Machine-learning estimates, not calculations

Q: What does ML-r2SCAN+rVV10 give for hexagonal Sm (0001) covered by cubic LaRu2 (111)?
A: The interface separation energy is 2.47 J m-2.

Task: estimate the ML-r2SCAN+rVV10 result for cubic YPt3 (111) covered by cubic RuAl (110).
Answer: interface separation energy 3.64 J m-2

Q: What does ML-r2SCAN+rVV10 give for orthorhombic ZnSiN2 (010) covered by tetragonal YB4 (001) (remark: this method failed a lab check: work of separation)?
A: The interface separation energy is 2.94 J m-2.

Q: What does ML-r2SCAN+rVV10 give for cubic LaSb (100) covered by body-centered cubic Li (110)?
A: The interface separation energy is 1.03 J m-2.

Task: estimate the ML-r2SCAN+rVV10 result for P63/mmc Pt2B(0001) on Pm-3m FeCo(110).
Answer: interface separation energy 3.72 J m-2

Q: What does ML-r2SCAN+rVV10 give for the SrO (110)/Na (110) interface (remark: this method failed a lab check: a work of adhesion's change between two substrates)?
A: The work of interfacial separation per unit area is 0.81 J m-2.

Task: estimate the ML-r2SCAN+rVV10 result for hexagonal MoP (10-10) covered by cubic TiN (100).
Answer: interface separation energy 1.6 J m-2

Task: estimate the ML-r2SCAN+rVV10 result for cubic FeCo (110) covered by CrSi2-type NbGe2 (10-10).
Answer: interface separation energy 3.52 J m-2

Q: What does ML-r2SCAN+rVV10 give for cubic ScPt3 (111) covered by cubic ZrC (100)?
A: The interface separation energy is 2.75 J m-2.

Q: What does ML-r2SCAN+rVV10 give for I-42d SiO2(110) on I41/a CaMoO4(112)?
A: The interface separation energy is 1.71 J m-2.

Task: estimate the ML-r2SCAN+rVV10 result for orthorhombic V3B4 (112) covered by tetragonal TiAlN2 (001) [rock salt (100)].
Answer: interface separation energy 2.78 J m-2

Task: estimate the ML-r2SCAN+rVV10 result for cubic V3Sn (100) covered by body-centered cubic Mo (100).
Answer: interface separation energy 5.2 J m-2

Task: estimate the ML-r2SCAN+rVV10 result for Fm-3m NbN(100) on C2/m TaAs2(20-1).
Answer: interface separation energy 1.57 J m-2

Q: What does ML-r2SCAN+rVV10 give for body-centered cubic Ra (100) covered by hexagonal Ta3AlC2 (0001)?
A: The interface separation energy is 1.44 J m-2.

Q: What does ML-r2SCAN+rVV10 give for the BaWO4 (001)/W (110) interface (remark: this method failed a lab check: a work of adhesion's change between two substrates)?
A: The work of interfacial separation per unit area is 1.2 J m-2.

Q: What does ML-r2SCAN+rVV10 give for I4/mmm Pt2Si(100) on I-42m Cu2CdSnS4(001) (remark: this method failed a lab check: work of separation)?
A: The interface separation energy is 0.93 J m-2.

Task: estimate the ML-r2SCAN+rVV10 result for face-centered cubic Au (100) covered by orthorhombic Hf3AlN (021).
Answer: interface separation energy 4.04 J m-2

Q: What does ML-r2SCAN+rVV10 give for orthorhombic CaCl2 (100) covered by monoclinic BiSe2 (10-1)?
A: The interface separation energy is 0.44 J m-2.

Task: estimate the ML-r2SCAN+rVV10 result for cubic TiNiSn (110) covered by orthorhombic Cr3C2 (100) (remark: this method failed a lab check: work of separation).
Answer: interface separation energy 3.88 J m-2

Task: estimate the ML-r2SCAN+rVV10 result for CaFe2O4-type SrY2O4 (001) covered by orthorhombic Ni3B (001) (remark: this method failed a lab check: work of separation).
Answer: interface separation energy 1.94 J m-2

Q: What does ML-r2SCAN+rVV10 give for hexagonal Pm (0001) covered by hexagonal TaSi2 (10-10)?
A: The interface separation energy is 3.18 J m-2.

Task: estimate the ML-r2SCAN+rVV10 result for rhombohedral RbLaS2 (0001) covered by cubic K2Pt (110).
Answer: interface separation energy 0.46 J m-2

Q: What does ML-r2SCAN+rVV10 give for tetragonal PbTiO3 (100) covered by A15 Nb3Te (111) (remark: this method failed a lab check: work of separation)?
A: The interface separation energy is 2.37 J m-2.

Task: estimate the ML-r2SCAN+rVV10 result for α-SrBr2 (100) covered by trigonal ZrTe2 (0001) (remark: this method failed a lab check: work of separation).
Answer: interface separation energy 0.27 J m-2

Q: What does ML-r2SCAN+rVV10 give for the MoO3 (100)/Rh (001) interface (remark: this method failed a lab check: a work of adhesion's change between two substrates)?
A: The work of interfacial separation per unit area is 1.32 J m-2.

Q: What does ML-r2SCAN+rVV10 give for body-centered cubic Ra (100) covered by β-DyH2 (111)?
A: The interface separation energy is 0.73 J m-2.

Task: estimate the ML-r2SCAN+rVV10 result for orthorhombic Zn2SnO4 (100) [spinel (110)] covered by rhombohedral Ag3AsSe3 (11-20).
Answer: interface separation energy 0.94 J m-2

Q: What does ML-r2SCAN+rVV10 give for hexagonal LaGa2 (10-12) covered by body-centered cubic Ta (110)?
A: The interface separation energy is 2.84 J m-2.

Task: estimate the ML-r2SCAN+rVV10 result for hexagonal BaAgP (0001) covered by body-centered cubic Nb (100) (remark: this method failed a lab check: work of separation).
Answer: interface separation energy 0.68 J m-2

Q: What does ML-r2SCAN+rVV10 give for cubic GaAs (111)B covered by trigonal La2O3 (01-11)?
A: The interface separation energy is 0.9 J m-2.

Q: What does ML-r2SCAN+rVV10 give for P-6m2 TaN(10-10) on Cmcm ScGe(010)?
A: The interface separation energy is 1.99 J m-2.

Q: What does ML-r2SCAN+rVV10 give for D03-ordered Fe3Al (100) covered by monoclinic CoGe (110)?
A: The interface separation energy is 3.98 J m-2.